These calculated values have been blurred a little, so none is exact

Compound; Space group; Case; Method; Remark; Result
zinc-blende ZnTe; -; Cl–vacancy complex (ClTe–VTe); approximate DFT-HSE06; v_Te can rearrange into a lower defect; pairing energy (positive means attraction) for p-type limit, EF = Ev -0.38 eV
wurtzite gallium nitride; -; As–Cd complex (AsN–CdGa); approximate DFT-HSE06; As_N–Cd_Ga can rearrange into a lower defect; pairing energy (positive means attraction) for As_N⁺¹ + Cd_Ga⁰ ⇌ (As_N–Cd_Ga)⁺¹ 0.57 eV
hexagonal germanium dioxide; -; Al–Si complex (AlGe–SiGe); approximate DFT-HSE06; -; pairing energy (positive means attraction) for neutral defects 0.19 eV
beta-silicon nitride; -; Mg–Mg complex (MgSi–MgSi); approximate DFT-HSE06; Mg_Si–Mg_Si(-4) may not be converged; pairing energy (positive means attraction) for Mg_Si⁻² + Mg_Si⁻² ⇌ (Mg_Si–Mg_Si)⁻⁴ -2.35 eV
diamond cubic silicon; Fd-3m; Ge–Sb complex (GeSi–SbSi); approximate DFT-HSE06; -; pairing energy (positive means attraction) for p-type limit, EF = Ev 0.11 eV
wurtzite AlN; P63mc; Hf on Al's site next to Hf on Al's site; approximate DFT-HSE06; -; pairing energy (positive means attraction) for Hf_Al⁻¹ + Hf_Al⁻¹ ⇌ (Hf_Al–Hf_Al)⁻² 1.57 eV
4H-silicon carbide; -; P–vacancy complex (PSi–VSi); approximate DFT-HSE06; "P_Si–v_Si(+1) can rearrange into a lower defect; P_Si–v_Si can rearrange into a lower defect; v_Si can rearrange into a lower defect"; pairing energy (positive means attraction) for P_Si⁺¹ + V_Si⁰ ⇌ (P_Si–V_Si)⁺¹ 0.28 eV
alpha-quartz silica; -; Zr–Cu complex (Zr_Si–Cu_i); approximate DFT-HSE06; -; pairing energy (positive means attraction) for Zr_Si⁰ + Cu_i⁺² ⇌ (Zr_Si–Cu_i)⁺² 0.63 eV
cubic yttrium oxide; Ia-3; Al–Al complex (AlY–AlY); approximate DFT-HSE06; -; pairing energy (positive means attraction) for Al_Y⁻¹ + Al_Y⁰ ⇌ (Al_Y–Al_Y)⁻¹ 0.48 eV
zinc-blende SiGe; -; C–P complex (CSi–PSi), long-range-ordered alloy; approximate DFT-HSE06; "C_Si–P_Si(+1) can rearrange into a lower defect; C_Si(0) can rearrange into a lower defect; P_Si(+1) can rearrange into a lower defect"; pairing energy (positive means attraction) for C_Si⁰ + P_Si⁺¹ ⇌ (C_Si–P_Si)⁺¹ -0.07 eV
hexagonal lanthanum oxide; P-3m1; Zr–vacancy complex (ZrLa–VO); approximate DFT-HSE06; -; pairing energy (positive means attraction) for Zr_La⁻¹ + V_O⁻² ⇌ (Zr_La–V_O)⁻³ 0.48 eV
wurtzite ZnO; P63mc; Ga on Zn's site next to In on Zn's site; approximate DFT-HSE06; -; pairing energy (positive means attraction) for EF = Ev + Eg/2 -0.74 eV
monoclinic zirconia; P21/c; Al–Ge complex (AlZr–GeZr); approximate DFT-HSE06; -; pairing energy (positive means attraction) for n-type limit, EF = Ec 0.13 eV
rhombohedral lanthanum aluminate; -; Si–vacancy complex (SiAl–VLa); approximate DFT-HSE06; -; pairing energy (positive means attraction) for Si_Al⁺¹ + V_La⁻³ ⇌ (Si_Al–V_La)⁻² -0.18 eV
baddeleyite-type hafnium oxide; -; C–C complex (CO–CO); approximate DFT-HSE06; a level of C_O–C_O may be missing; pairing energy (positive means attraction) for C_O⁰ + C_O⁺¹ ⇌ (C_O–C_O)⁺¹ 5.89 eV
hafnon (hafnium silicate); -; Si–Si complex (SiHf–SiHf); approximate DFT-HSE06; "some electrons of Si_Hf–Si_Hf(-4) may be the host's own; Si_Hf–Si_Hf(-4) may not be converged"; pairing energy (positive means attraction) for Si_Hf⁻² + Si_Hf⁻² ⇌ (Si_Hf–Si_Hf)⁻⁴ 0.25 eV
cubic Sc2O3; Ia-3; Al on Sc's site next to a vacancy of Sc; approximate DFT-HSE06; "the host may rearrange around Al_Sc–v_Sc(+2); the host may rearrange around v_Sc(+2); a lower state of v_Sc(+2) may be missing"; pairing energy (positive means attraction) for Fermi level at the host's own trapped hole's level 0.24 eV
diamond-cubic germanium; Fd-3m; Al–H complex (Al_Ge–H_i); approximate DFT-HSE06; -; pairing energy (positive means attraction) for Al_Ge⁻¹ + H_i⁺¹ ⇌ (Al_Ge–H_i)⁰ 0.72 eV
zinc-blende InP; F-43m; O on P's site next to a vacancy of P; approximate DFT-HSE06; the host may rearrange around O_P–v_P(+2); pairing energy (positive means attraction) for p-type limit, EF = Ev -0.97 eV
theta-Al2O3; C2/m; F on O's site next to Ga on Al's site; approximate DFT-HSE06; -; pairing energy (positive means attraction) for neutral defects 1.41 eV
zinc-blende AlAs; F-43m; O on As's site next to interstitial H; approximate DFT-HSE06; -; pairing energy (positive means attraction) for n-type limit, EF = Ec 0.83 eV
monoclinic gallium oxide; -; F–Hf complex (FO–HfGa); approximate DFT-HSE06; -; pairing energy (positive means attraction) for Fermi level at the host's own trapped hole's level -0.73 eV
IGZO (InGaZnO4); P2/m; Sn–vacancy complex (SnGa–VIn), long-range-ordered alloy; approximate DFT-HSE06; "the host may rearrange around Sn_Ga–v_In(+1); Sn_Ga–v_In can rearrange into a lower defect; the host may rearrange around v_In(0)"; pairing energy (positive means attraction) for Sn_Ga⁺¹ + V_In⁰ ⇌ (Sn_Ga–V_In)⁺¹ 0.63 eV
diamond (carbon); -; Be–N complex (BeC–NC); approximate DFT-HSE06; -; pairing energy (positive means attraction) for Be_C⁰ + N_C⁺¹ ⇌ (Be_C–N_C)⁺¹ 2.63 eV